A fitted model's guesses for possibly hypothetical materials

With ML-r2SCAN, we obtain for Mn$_2$Co$_2$Ni$_2$InGa (P$\bar{4}$m2) an ε$_2$^inter(3 eV) of 11.6.
With ML-r2SCAN, we obtain for WMnGa$_2$ (P6$_3$/mmc) an ε$_2$^inter(3 eV) of 16.5.
Calculations on Sc2Ir3Ge (R-3m) with ML-r2SCAN yield an ε$_2$^inter(3 eV) of 15.0.
Calculations on SrPtSn2As (I4mm) with ML-r2SCAN yield an ε$_2$^inter(3 eV) of 15.2.
With ML-r2SCAN, we obtain for Y$_3$Mn$_3$Co$_4$Pt$_2$ (I$\bar{4}$m2) an ε$_2$^inter(3 eV) of 14.0.
With ML-r2SCAN, we obtain for CaAu$_4$Al$_5$Sn (P$\bar{6}$m2) an ε$_2$^inter(3 eV) of 16.0.
With ML-r2SCAN, we obtain for Zr2Ta2V4Zn3N7 (P3m1) an ε$_2$^inter(3 eV) of 13.4.
With ML-r2SCAN+rVV10, we obtain for Li4Cu8SnGe2Te15 (I4/m) an ε$_2$^inter(3 eV) of 7.11.
With ML-r2SCAN+rVV10, we obtain for La$_6$In$_2$SbF (Fm$\bar{3}$m) an ε$_2$^inter(3 eV) of 7.69.
Calculations on Li$_3$Ti$_6$Tc$_3$C$_2$ (Cmmm) with ML-r2SCAN yield an ε$_2$^inter(3 eV) of 17.9.
Calculations on La$_4$AlTe$_3$ (Pm$\bar{3}$m) with ML-r2SCAN yield an ε$_2$^inter(3 eV) of 5.45.
With ML-r2SCAN, we obtain for TiTaMn (Imma) an ε$_2$^inter(3 eV) of 18.5.
With ML-r2SCAN, we obtain for LaPdGe (I4$_1$md) an ε$_2$^inter(3 eV) of 9.2.
Calculations on Hf$_2$AlInCu$_8$ (P$\bar{1}$) with ML-r2SCAN yield an ε$_2$^inter(3 eV) of 13.0.
Calculations on Ti$_6$Mn$_2$Ge (Immm) with ML-r2SCAN yield an ε$_2$^inter(3 eV) of 17.6.
Calculations on Ba2Y12Mg4SiAu21 (R-3m) with ML-r2SCAN yield an ε$_2$^inter(3 eV) of 7.31.